These calculated values have been blurred a little, so none is exact

crystal	case	functional	E_C − ε(+3/+2) [eV]
ferroelectric orthorhombic HfO2	C replacing an O atom	approximate HSE06	2.97